# Estimates from a network trained on simulations for possibly hypothetical materials

- Ba2GeHfN4 (Pmn21): ML-r2SCAN meta-GGA max. thickness-mode k² 3.3 %
- Ag2ZrOSe2 (No. 36): ML-r2SCAN+rVV10 Young modulus 49 GPa
- TeSeO4 (No. 4): ML-r2SCAN shifted to the HSE06 gap + SOC refractive index at a wavelength of 589 nm 2.2
- Sr3Cu4Al4 (I-43m): ML-r2SCAN meta-GGA B/G 2.5
- TiTaNiPt (P4mm): ML-r2SCAN meta-GGA D(E_F) 0.50 per eV per atom
- La16Cr2Si3Pd4 (No. 12): ML-r2SCAN meta-GGA atomisation energy per atom 4.5 eV atom⁻¹
- Lu8Sb3Se8 (No. 62): ML-r2SCAN+rVV10 small-sphere absorption in water over the 700–1350 nm range 6.4 μm²/μm³
- Bi2BeZrO6 (bismuth beryllium zirconium oxide) (No. 140): ML-r2SCAN shifted to the HSE06 gap + SOC refractive index at a wavelength of 589 nm 2.7